Q: What does ML-r²SCAN+U give for triclinic CrW₃(PO₄)₆ [No. 1]?
A: The E(VB) − E(VB−1) in the spin channel of the valence-band maximum is 0.046 eV.

Q: What does ML-DFT (r2SCAN) give for triclinic SrCuCa₂F₈ [No. 2]?
A: The E(VB) − E(VB−1) in the spin channel of the valence-band maximum is 0.388 eV.

Q: What does ML-r²SCAN+U give for hexagonal AlVSiBO₆ [No. 170]?
A: The E(VB) − E(VB−1) in the spin channel of the valence-band maximum is 0.003 eV.

Q: What does ML-r²SCAN+U give for triclinic Mn₂Lu₃V(PO₄)₆ [No. 1]?
A: The E(VB) − E(VB−1) in the spin channel of the valence-band maximum is 0.168 eV.